Approximate values from a learned model for possibly hypothetical materials (not simulated directly):

Compound & Symmetry & Case & Theory & Remark & Result \\
\hline
AuHgF6 & R-3, No. 148 & - & ML-r²SCAN & - & shear modulus μ 9.8 GPa \\
baddeleyite-structured ZrO2(001)/Rh(111) interface & - & - & ML-r2SCAN+rVV10 & this method failed a lab check & work of separation W_sep 1.62 J m⁻² \\
SrHf2Zn9 & R-3m & - & ML-r²SCAN & - & ΔEf -0.23 eV per atom \\
Au4Ba2B3Ge & P-4m2, No. 115 & - & ML-r²SCAN & - & ωp 3.75 eV \\
FeGeAs4S11 & C2, No. 5 & - & ML-r²SCAN & - & conduction-band effective mass 1.82 mₑ \\
stack of two ZrTe5 monolayers & - & - & ML-r2SCAN+rVV10 & this method failed a lab check & ideal work of separation 0.270 J m⁻² \\
MoBaP2O7(010) & P-1, No. 2 & from the bulk band edges & ML-HSE06 & - & ionisation energy 5.13 eV \\
MgWO4 & P2/c & (011) surface, from the bulk band edges & ML-HSE06 & - & ionisation energy 7.40 eV \\
Al8In8Cu7MgO32(101) & Fmm2, No. 42 & - & ML-r²SCAN & - & γ_surf 1.37 J m⁻² \\
amorphous Al47La28Te25 oxide & - & - & ML-r2SCAN+rVV10 & a learned potential made the glass & gravimetric density 4.87 g cm⁻³ \\
SrRhCoHf & F-43m, No. 216 & - & ML-r²SCAN & - & compression modulus 87 GPa \\
a-Hf0.74Mg0.26O1.202N0.359 & - & - & ML-r2SCAN with HSE06's shift & a learned potential made the glass; this method failed a lab check & estimated Tauc optical gap 3.95 eV \\
BaF2(111)/Ni(111) interface & - & - & ML-r2SCAN+rVV10 & this method failed a lab check & work of separation W_sep 0.59 J m⁻² \\
Fr2Ba3Ga2Te4Pt3 & P2/m, No. 10 & - & ML-r²SCAN & without LO-TO splitting & highest Γ-point phonon frequency 252 cm-1 \\
GaInSc4C2 & P-6m2, No. 187 & - & ML-r²SCAN & - & ωp 4.17 eV \\
strontium iodate(10-1) & P-1, No. 2 & from the bulk band edges & ML-r2SCAN+U & - & ionisation energy 6.92 eV \\
TiGaCaN3(010) & Cc, No. 9 & - & ML-r²SCAN & - & γ_surf 1.57 J m⁻² \\
amorphous 93P2O5·7Na2O & - & - & ML-r²SCAN & a learned potential made the glass & εs 5.38 \\
Cd4TeS3 & P-43m & S migration by the interstitial mechanism, path: the easiest & ML-r2SCAN+rVV10 on a learned potential's paths & - & migration energy barrier 0.54 eV \\
Ta2Si(112)/CuZn(110) interface & - & - & ML-r2SCAN+rVV10 & this method failed a lab check & work of separation W_sep 3.34 J m⁻² \\
InGaP (In fraction 0.5)/Zn0.9375Mg0.0625S0.3125Se0.6875 heterojunction on In0.625Ga0.375P(001) & - & - & ML-HSE06 + SOC & this method failed a lab check & VBO (In0.5Ga0.5P relative to Zn0.9375Mg0.0625S0.3125Se0.6875) 0.53 eV \\
AuGa2ZnAlMg2 & P63mc, No. 186 & - & ML-r²SCAN & - & intraband plasma energy at the r2SCAN level 4.91 eV \\
monoclinic MoTe2(001)/hexagonal CaAgP(10-10) interface & - & - & ML-r2SCAN+rVV10 with HSE06 band edges & this method failed a lab check & n-type Schottky barrier 0.30 eV \\
RbGa4O4H3F8(131) & Cm, No. 8 & - & ML-r²SCAN & - & γ_surf 0.59 J m⁻² \\
AuSrH3 & Cmc21, No. 36 & - & ML-r²SCAN & - & ΔEf -0.46 eV per atom \\
Ia-3 In2O3(100) on Fm-3m CaO(100), fit 2 & - & - & ML-r2SCAN+rVV10 & this method failed a lab check & work of separation W_sep 1.30 J m⁻² \\
GaFe3La4 & Pmm2, No. 25 & - & ML-r²SCAN & - & shear modulus μ 14.2 GPa \\
Y7GaN8 & Cm, No. 8 & Y vacancy diffusion, ion charge: 3, path: the easiest & ML-HSE06 on a learned potential's paths & - & migration energy barrier 2.26 eV \\
Sr2PN3 & Cmce & - & ML-r2SCAN+rVV10 & - & compression modulus 117 GPa \\
LuNbO4 & I41/amd & (100) surface & ML-r²SCAN & - & ionisation energy 7.74 eV \\
Zr2ON2 & C2/m, No. 12 & C_i & an ML model of the study of a defect (r2SCAN, against HSE06's band edges) & further charges may be stable & E_form (mid-gap Fermi level, growth conditions favoring the defect) 2.62 eV \\
Ir(100)/ML antimonene junction & - & - & ML-r2SCAN+rVV10 & - & energy per unit area to separate the interface into unrelaxed slabs 2.55 J m⁻² \\